Formula & Functional & Remark & Work of separation [J/m²] \\
\hline
TbZn (111)/YScO3 (100) interface & ML-r2SCAN+rVV10 & this method failed a lab check & 1.81 \\